Ag₈Bi₇NO₁₆ in #15; ML-r²SCAN+rVV10 shifted to the HSE06 gap; refractive index at 589 nm 2.73
Rb₂FeTa₂O₆ in #12; ML-r²SCAN+U shifted to the HSE06 gap; refractive index at 589 nm 2.18
Y₂Ag₃BiS₆ in #12; ML-r²SCAN shifted to the HSE06 gap + spin-orbit coupling; refractive index at 589 nm 3.76
Ce₄O₃N₄ in #40; ML-r²SCAN+U shifted to the HSE06 gap; refractive index at 589 nm 3.38
FrNa₂F₃ in #71; ML-r²SCAN shifted to the HSE06 gap; refractive index at 589 nm 1.51
Fr2SnCl4F2 in C2/m; ML-r²SCAN+rVV10 shifted to the HSE06 gap; refractive index at 589 nm 1.70
BaMgFe4O7 in P21; ML-r²SCAN+U shifted to the HSE06 gap; refractive index at 589 nm 2.16
RbKCeCl₆ in #163; ML-r²SCAN+rVV10 shifted to the HSE06 gap; refractive index at 589 nm 1.71
MnSiNiI₂Cl₆ in #63; ML-r²SCAN+U+rVV10 shifted to the HSE06 gap; refractive index at 589 nm 1.98
Gd₃AuO₆ in #9; ML-r²SCAN shifted to the HSE06 gap; refractive index at 589 nm 2.20
Fe₂AlGdSe₆ in #15; ML-r²SCAN shifted to the HSE06 gap; refractive index at 589 nm 3.61
Zn₂AsNbO₇ in #8; ML-r²SCAN shifted to the HSE06 gap; refractive index at 589 nm 2.03
Ti2Zn5P2WN6 in P63; ML-r²SCAN shifted to the HSE06 gap; refractive index at 589 nm 3.36
lanthanum(III) iodide in #63; ML-r²SCAN+rVV10 shifted to the HSE06 gap; refractive index at 589 nm 2.41
Cd3BeS4 in C2/c; ML-r²SCAN shifted to the HSE06 gap; refractive index at 589 nm 2.43
Cs₃PaTe₈ in #121; ML-r²SCAN+rVV10 shifted to the HSE06 gap; refractive index at 589 nm 3.12
C₁₆H₂₆I₄N₂O₈Pt in #2; ML-r²SCAN+rVV10 shifted to the HSE06 gap; refractive index at 589 nm 1.95
Na₄Bi₂O₅ in #8; ML-r²SCAN shifted to the HSE06 gap; refractive index at 589 nm 2.08
TlBa₂NpO₆ in #146; ML-r²SCAN shifted to the HSE06 gap + spin-orbit coupling; refractive index at 589 nm 2.22
CaFeO₂Cl in #12; ML-r²SCAN+U shifted to the HSE06 gap; refractive index at 589 nm 1.93
RbLiTiTeSe₂ in #9; ML-r²SCAN+rVV10 shifted to the HSE06 gap; refractive index at 589 nm 3.10
Zr₁₄Np₇InGaO₃₈ in #6; ML-r²SCAN shifted to the HSE06 gap; refractive index at 589 nm 2.56
NaC₂N₃ in #14; ML-r²SCAN shifted to the HSE06 gap; refractive index at 589 nm 1.84
CsAg₂SbSe₄ in #121; ML-r²SCAN+rVV10 shifted to the HSE06 gap; refractive index at 589 nm 3.10
ZnScO(SbO₄) in #15; ML-r²SCAN shifted to the HSE06 gap; refractive index at 589 nm 1.94
rubidium hexafluorohafnate(IV) in #164; ML-r²SCAN shifted to the HSE06 gap; refractive index at 589 nm 1.48
Ba₄Mg₃ZnGe₄ in #11; ML-r²SCAN shifted to the HSE06 gap; refractive index at 589 nm 4.27
BaMn(SO₃)F₂ in #176; ML-r²SCAN+U shifted to the HSE06 gap; refractive index at 589 nm 1.67
CaMoSbO6 in P-31c; ML-r²SCAN+U shifted to the HSE06 gap; refractive index at 589 nm 2.25
CsAcSnS4 in P21/m; ML-r²SCAN+rVV10 shifted to the HSE06 gap; refractive index at 589 nm 2.24
Cd₂BiBr in #33; ML-r²SCAN+rVV10 shifted to the HSE06 gap; refractive index at 589 nm 3.46
BaCaOSe in P3m1; ML-r²SCAN shifted to the HSE06 gap; refractive index at 589 nm 2.12